Properties predicted by machine learning (not calculations).

Task: estimate the ML-r²SCAN result for an isolated Mn impurity in face-centered cubic palladium.
Answer: solution energy referenced to the solute's elemental chemical potential -1.6 eV